Estimated by a model fitted to DFT

4H-SiC (P6<sub>3</sub>mc), N–Bi complex (N<sub>i</sub>–Bi<sub>C</sub>)
functional: ML-estimated hybrid DFT (HSE06)
binding energy of the complex (Bi<sub>C</sub><sup>-1</sup> + N<sub>i</sub><sup>-1</sup> ⇌ (Bi<sub>C</sub>–N<sub>i</sub>)<sup>-2</sup>, energy cost of separating the pair): -0.02 eV

monoclinic HfO<sub>2</sub> (P2<sub>1</sub>/c), Na–F complex (Na<sub>i</sub>–F<sub>O</sub>)
functional: ML-predicted hybrid DFT (HSE06)
binding energy of the complex (F<sub>O</sub><sup>+1</sup> + Na<sub>i</sub><sup>-1</sup> ⇌ (F<sub>O</sub>–Na<sub>i</sub>)<sup>0</sup>, energy cost of separating the pair): 0.69 eV

GaAs, Zr–Cu complex (Zr<sub>Ga</sub>–Cu<sub>Ga</sub>)
functional: surrogate hybrid DFT (HSE06)
binding energy of the complex (neutral pair from neutral constituents, energy cost of separating the pair): 1.54 eV

ceria (CeO2) (Fm-3m), Ag on Ce's site next to La on Ce's site
functional: ML-hybrid DFT (HSE06)
binding energy of the complex (E<sub>F</sub> = E<sub>v</sub> + E<sub>g</sub>/2, energy cost of separating the pair): -0.04 eV

Si2N2O (Cmc21), S on O's site next to Sc on Si's site
functional: ML-predicted hybrid DFT (HSE06)
binding energy of the complex (p-type limit, E<sub>F</sub> = E<sub>v</sub>, energy cost of separating the pair): 3.41 eV

AlN (P63mc), O migration by the interstitial mechanism, wurtzite, charge +2
functional: ML-predicted DFT (r2SCAN)
migration barrier: 2.13 eV

beta-Ga<sub>2</sub>O<sub>3</sub> (C2/m), K–Cl complex (K<sub>i</sub>–Cl<sub>O</sub>)
functional: ML-estimated hybrid DFT (HSE06)
binding energy of the complex (neutral pair from neutral constituents, energy cost of separating the pair): -0.37 eV

monoclinic ZrO<sub>2</sub>, Be–Hf complex (Be<sub>i</sub>–Hf<sub>Zr</sub>)
functional: surrogate hybrid DFT (HSE06)
binding energy of the complex (Fermi level at the host's own trapped hole's level, energy cost of separating the pair): 0.04 eV

theta-Al<sub>2</sub>O<sub>3</sub> (C2/m), C–vacancy complex (C<sub>i</sub>–v<sub>Al</sub>)
functional: ML-predicted hybrid DFT (HSE06)
binding energy of the complex (p-type limit, E<sub>F</sub> = E<sub>v</sub>, energy cost of separating the pair): 3.3 eV

Ga1 In1 O4 Zn1 (P2/m), Ag-for-Zn substitution next to a B-for-Zn substitution, ordered alloy phase
functional: surrogate hybrid DFT (HSE06)
remark: shallow levels aren't counted
trap depth E<sub>c</sub> − E<sub>t</sub> (+1/+2): 2.96 eV

bixbyite In<sub>2</sub>O<sub>3</sub>, Zn–Be complex (Zn<sub>In</sub>–Be<sub>In</sub>)
functional: ML-hybrid DFT (HSE06)
remark: shallow levels aren't counted
trap depth E<sub>c</sub> − E<sub>t</sub> (-1/0): 1 eV

GeO2 (P3121), Mn migration by the interstitial mechanism, α-quartz, charge +1
functional: ML-predicted DFT (r2SCAN)
migration barrier: 0.38 eV

InGaAs<sub>2</sub> (P-4m2), Cr interstitial migration, ordered zinc-blende, neutral
functional: ML-DFT (r2SCAN)
migration barrier: 0.47 eV

MgO, Nb–Mg complex (Nb<sub>Mg</sub>–Mg<sub>O</sub>)
functional: ML-predicted hybrid DFT (HSE06)
binding energy of the complex (neutral pair from neutral constituents, energy cost of separating the pair): 3.4 eV

molybdenite (MoS<sub>2</sub>) (P6<sub>3</sub>/mmc), La–C complex (La<sub>Mo</sub>–C<sub>S</sub>)
functional: ML-hybrid DFT (HSE06)
binding energy of the complex (C<sub>S</sub><sup>-1</sup> + La<sub>Mo</sub><sup>-1</sup> ⇌ (C<sub>S</sub>–La<sub>Mo</sub>)<sup>-2</sup>, energy cost of separating the pair): 0.01 eV

Si, Zr interstitial migration, +1 charge state
functional: ML-predicted DFT (r2SCAN)
migration barrier: 2.33 eV